Calculated results with some random noise added

Within approximate HSE06, a complex of a Ge-on-Al substitution and the O self-interstitial in alpha-Al2O3 is found to have an association energy for (Ge_Al–O_i)^{-} formed from Ge_Al^{+} + O_i^{2-} (energy released on pairing) of 0.89 eV.
Within approximate HSE06, In on Hf's site next to Y on Hf's site in monoclinic HfO2 (P21/c) is found to have an association energy for (In_Hf–Y_Hf)^{2-} formed from In_Hf^{-} + Y_Hf^{-} (energy released on pairing) of -0.21 eV.